Rough figures, taken from calculations and perturbed at random.

In approximate r²SCAN, the unrelaxed W_sep associated with crystalline Hf3MoN4 on amorphous HfO2 with 7 O/nm² between them (remark: a learned potential made the glass) is 4.8 J/m^2.
For the unrelaxed W_sep for the amorphous ZrO2–crystalline Re3Zr interface, with 4.5 O/nm² at the interface (remark: a learned potential made the glass), the approximate r²SCAN value is about 4.20 J/m^2.
With approximate r²SCAN+rVV10, the unrelaxed work of adhesion for single-layer MoTe2 supported on Pb (110) is about 0.04 J/m^2.
Result for largely disordered Ru3Lu on amorphous ZrO2 with 4.5 O/nm² between them (remark: a learned potential made the glass), approximate r²SCAN level, unrelaxed W_sep: about 4.75 J/m^2.
For the amorphous HfO2–Al3Cd interface (remark: a learned potential made the glass), we find the approximate r²SCAN unrelaxed W_sep to be about 2.24 J/m^2.
Our approximate r²SCAN+rVV10 estimate of the unrelaxed work of adhesion for single-layer BiOBr supported on Ru (0001) is 0.47 J/m^2.
The approximate r²SCAN+rVV10 number for the unrelaxed work of adhesion of single-layer HfS2 supported on VTe2 is 0.60 J/m^2.
For a system consisting of the amorphous Al2O3–crystalline TaZrN2 interface, with 4.5 O/nm² at the interface (remark: a learned potential made the glass), the approximate r²SCAN unrelaxed W_sep is 3.72 J/m^2.
What does approximate r²SCAN+rVV10 give for the unrelaxed work of adhesion of single-layer ZrNCl supported on Al (100)? 0.33 J/m^2.
Estimated unrelaxed work of adhesion for single-layer BiOI supported on Ag (110) (approximate r²SCAN+rVV10): 0.30 J/m^2.
